Properties predicted by machine learning for real and hypothetical materials (not calculations)

* orthorhombic NiRh5 (space group Imma): ML-r2SCAN intraband plasma frequency 5.87 eV
* amorphous S54Ga30Ge16: an ML model of a learned potential volumetric mass density 3.45 g/cm^3
* cubic NiPtYb (space group F-43m): ML-r2SCAN (remark: without LO-TO splitting) maximum zone-center phonon frequency (no LO-TO splitting) 193 cm-1
* amorphous Se50Te20Ge17Sb7Si6: ML-HSE06 (remark: a learned potential made the glass) estimated band gap E_g excluding band-tail states 1.94 eV
* orthorhombic GeIn4S4Sc6Se9 (space group Pnma): ML-r2SCAN (remark: without LO-TO splitting) maximum zone-center phonon frequency (no LO-TO splitting) 341 cm-1
* rhombohedral S10Sn4Te(10-17) (space group R3m): ML-r²SCAN+rVV10 surface energy per unit area 0.34 J/m^2
* tetragonal Li2S4SnZn (space group I-4): ML-HSE06+D3 estimated band gap 3.41 eV
* Pm-3m VRh3(111)/I-42d CuGaS2(101): ML-r²SCAN+rVV10 (remark: this method failed a lab check) ideal work of separation 2.18 J/m^2
* YTi3Fe5As2O18 (space group Pc): ML-r²SCAN+U+rVV10 (remark: without LO-TO splitting) maximum zone-center phonon frequency (no LO-TO splitting) 811 cm-1
* amorphous Sr46Si42B12 oxide: ML-r2SCAN (remark: a learned potential made the glass) static relative permittivity 8.7
* Mg3Ga8Al2Sn3P16 (space group P-42c), neutral Sn vacancy, Sn-rich: ML-r²SCAN+rVV10 E_form 3.18 eV
* P63/mmc Ti2AlN(0001)/R3m RbIO3(11-20): ML-r²SCAN+rVV10 (remark: this method failed a lab check) ideal work of separation 5.23 J/m^2
* a-Y0.8Ga0.2O1.5/Si interface: ML-r²SCAN with hybrid band edges (remark: a learned potential made the glass; this method failed a lab check) CBO (barrier for electrons) 1.43 eV
* tetragonal Cs3F6Mn (space group I4/mmm): ML-r²SCAN+rVV10 bulk elastic modulus 32.6 GPa
* rhombohedral Co3Fe2O24P6Sb (space group R3): ML-r²SCAN+U shear modulus of elasticity 54 GPa
* amorphous B26N18Si56: ML-r2SCAN (remark: a learned potential made the glass; the modulus is about 15% above a fully relaxed glass's) elastic modulus 111 GPa
* monoclinic AsLa2Te (space group C2/m): ML-r2SCAN estimated band gap 0.00 eV
* ZrSiS/ML MoSSe (Se side down): ML-r²SCAN+rVV10 with HSE06 band edges (remark: this method failed a lab check) Schottky barrier to the conduction band 1.25 eV
* film of Pb(111) on ZrN(110): ML-r²SCAN+rVV10 (remark: this method failed a lab check) ideal work of separation 1.81 J/m^2
* monoclinic Cl10Li4Mn3 (space group C2/m): ML-HSE06 estimated band gap 5.31 eV
* monoclinic Ca6Cr3MnO16 (space group C2/m): ML-r²SCAN+U electron effective mass m* 3.9 m_0
* tetragonal K2O7P2Zn (space group P42/mnm): ML-HSE06, on the structure from r²SCAN+U optical dielectric constant 2.38
* trigonal BaMg2P2 (space group P-3m1), phosphorus vacancy: ML-r²SCAN+rVV10 with HSE06 band edges (remark: further charges may be stable) (1+/0) charge transition level above the VBM 1.77 eV
* tetragonal Bi2ClErO4 (space group P4/mmm), nitrogen atom occupying an oxygen lattice site: ML-HSE06 (remark: further charges may be stable; 4f levels left out) (0/1−) charge transition level above the VBM 1.34 eV
* a-Zr0.9Hf0.1O2/Ga2AsP interface: ML-r²SCAN with hybrid band edges (remark: a learned potential made the glass; this method failed a lab check) CBO (barrier for electrons) 1.12 eV
* Ba3Ti2VO8 (space group P-3m1): ML-HSE06 estimated band gap 2.87 eV
* Ni3Ag2Te8Pd (space group P2/c): ML-r2SCAN Drude plasma frequency calculated with r2SCAN 3.14 eV
* amorphous Y81Co19 oxide: ML-r²SCAN with HSE06's shift (remark: a learned potential made the glass; this method failed a lab check) estimated E_Tauc 4.14 eV
* orthorhombic MoN6Zr3 (space group Cmc21): ML-r2SCAN isotropic average of the lattice thermal conductivity tensor at 300 K without isotopic disorder (phonon Boltzmann equation, r2SCAN meta-GGA) 6.8 W m⁻¹ K⁻¹
* Pm-3m BaZrO3(110)/R-3m Ba2PCl(0001) heterojunction: ML-r²SCAN+rVV10 with HSE06 band edges valence band discontinuity ΔE_v (positive if higher in BaZrO3) -3.21 eV
* a-HfO2/V3Ni interface: ML-r2SCAN (remark: a learned potential made the glass; this method failed a lab check) EWF 3.87 eV
* trigonal Ca4Nb2O9 (space group P-3c1): ML-PBEsol+U static relative permittivity 14.8